Estimated by a model fitted to DFT

P4/nmm ZrS(001) on Immm Rb2PtS2(001) by ML-predicted r2SCAN+rVV10 (remark: this method failed a lab check: work of separation) → work of separation 0.3 J/m²
Pm-3n Nb3Pt(100) on P4132 Nb3Al2C(100) by ML-predicted r2SCAN+rVV10 → work of separation 4.92 J/m²
Pm-3m LaB6(111) on P63/mmc Ti2InN(0001) by ML-predicted r2SCAN+rVV10 → work of separation 3.75 J/m²
Bi(0001)/LiYF4(112) by ML-predicted r2SCAN+rVV10 (remark: this method failed a lab check: a work of adhesion's change between two substrates) → work of separation 0.22 J/m²
YGa2(0001) grown on SrAg5(0001) by ML-predicted r2SCAN+rVV10 → work of separation 2.15 J/m²
Cu(111) on ScB2(10−11) (aluminium diboride structure) by ML-predicted r2SCAN+rVV10 (remark: this method has passed no lab check, and failed one on pairs that react) → work of separation 3.08 J/m²
Ni(111) grown on Si2N2O(010) by ML-predicted r2SCAN+rVV10 (remark: this method failed a lab check: work of separation) → work of separation 2.31 J/m²
ScNiSb(110) grown on GaP(110) by ML-predicted r2SCAN+rVV10 → work of separation 1.5 J/m²
Ce(111) on LiF(001) (rock salt structure) by ML-predicted r2SCAN+rVV10 (remark: this method failed a lab check: a work of adhesion's change between two substrates) → work of separation 0.49 J/m²
TiTc(111) grown on Ti3Al(0001) by ML-predicted r2SCAN+rVV10 → work of separation 4.76 J/m²
Pbcn V2C(110) on Fm-3m NaH(100) by ML-predicted r2SCAN+rVV10 (remark: this method failed a lab check: work of separation) → work of separation 1.13 J/m²
Co2MnSi(111) grown on YOF(0001) by ML-predicted r2SCAN+rVV10 (remark: this method failed a lab check: work of separation) → work of separation 1.02 J/m²
ThN(111) grown on Sb2Te3(0001) by ML-predicted r2SCAN+rVV10 (remark: this method failed a lab check: work of separation) → work of separation 1.76 J/m²
Ag2F(01-11) grown on FeAl3Si2(001) by ML-predicted r2SCAN+rVV10 → work of separation 2.48 J/m²
Fm-3m Ag(111) on Fm-3m CaS(100) by ML-predicted r2SCAN+rVV10 (remark: this method failed a lab check: work of separation) → work of separation 0.72 J/m²
Ar(110) grown on InP(110) by ML-predicted r2SCAN+rVV10 → work of separation 0.14 J/m²
P21212 Pd7Se4(010) on Pm-3m Ti3AlC(110) by ML-predicted r2SCAN+rVV10 → work of separation 4.9 J/m²
Bi2GeO5(100) grown on BaMgF4(010) by ML-predicted r2SCAN+rVV10 → work of separation 0.72 J/m²
Pm-3m ScAl3(111) on P63/mmc K3P(0001) by ML-predicted r2SCAN+rVV10 (remark: this method failed a lab check: work of separation) → work of separation 0.7 J/m²
ZrTe3(001) grown on ZnCl2(110) by ML-predicted r2SCAN+rVV10 (remark: this method failed a lab check: work of separation) → work of separation 0.2 J/m²
Ta2N(0001) grown on TiGa3(001) by ML-predicted r2SCAN+rVV10 → work of separation 4.65 J/m²
FePt(100) grown on Au(111) by ML-predicted r2SCAN+rVV10 → work of separation 3.21 J/m²
R-3m LiCoO2(10-14) on F-43m GaAs(110) by ML-predicted r2SCAN+rVV10 → work of separation 0.99 J/m²
TaSi2(10-11) grown on PtSn(10-11) by ML-predicted r2SCAN+rVV10 → work of separation 2.87 J/m²
R-3m RbDyO2(0001) on Immm CsS(010) by ML-predicted r2SCAN+rVV10 → work of separation 0.23 J/m²
Pm-3m ScRh3(100) on Fm-3m Pd(100) by ML-predicted r2SCAN+rVV10 → work of separation 4.83 J/m²
CuS2(100) grown on TbTe(100) by ML-predicted r2SCAN+rVV10 → work of separation 1.45 J/m²
Pm-3m VTc(100) on I4/mcm CsN3(101) by ML-predicted r2SCAN+rVV10 (remark: this method failed a lab check: work of separation) → work of separation 0.94 J/m²
Rb2Te(110) grown on CsGeI3(11-20) by ML-predicted r2SCAN+rVV10 → work of separation 0.52 J/m²
CrSb(10-10) grown on TiC(100) by ML-predicted r2SCAN+rVV10 → work of separation 1.85 J/m²
P-3m1 Nd2O2Se(0001) on Pmn21 AgCd2GaS4(010) by ML-predicted r2SCAN+rVV10 → work of separation 0.9 J/m²
NiSb(10-10) grown on BeP2(110) by ML-predicted r2SCAN+rVV10 (remark: this method failed a lab check: work of separation) → work of separation 0.72 J/m²